Surrogate-model predictions for real and hypothetical materials (not simulated directly)

Q: What does ML-r²SCAN give for C5Fe9Hf6Rh2 (P63/mmc, #194)?
A: The volume-normalised absorption cross-section of a small spherical particle in water over 400–700 nm is 13.2 μm²/μm³.

Q: What does ML-r²SCAN give for Cu2Si2Y (I4/mmm, #139)?
A: The volume-normalised absorption cross-section of a small spherical particle in water over 400–700 nm is 14.9 μm²/μm³.